Learned estimates of DFT results for real and hypothetical materials

## monoclinic TiIn<sub>2</sub>Ag<sub>2</sub>S<sub>6</sub> (space group No. 12)
ML-r2SCAN shifted to the HSE06 gap results
double refraction for 589 nm light: 0.61

## hexagonal SrAgP<sub>3</sub>O<sub>9</sub> (space group No. 188)
ML-r2SCAN shifted to the HSE06 gap results
double refraction for 589 nm light: 0.0192

## monoclinic Sn<sub>2</sub>MoO<sub>6</sub> (space group No. 15)
ML-r2SCAN+U shifted to the HSE06 gap results
double refraction for 589 nm light: 0.38

## triclinic Ga<sub>2</sub>MnOS<sub>3</sub> (space group No. 1)
ML-r2SCAN shifted to the HSE06 gap results
double refraction for 589 nm light: 0.089